Compound  Space group  Functional  Shear modulus μ [GPa]
Cs3Mo2O8  C2/m  ML-r2SCAN+U  8.7